* AuPt4Ni3 (0 0 1) (No. 139): an ML model of the study of adsorption in HSE06 (starting from r2SCAN's structures) HSE06 adsorption energy of CH3 0.98 eV